Ba2Ir2Zn (space group C2/c)
functional: ML-r2SCAN
plasma frequency: 2.20 eV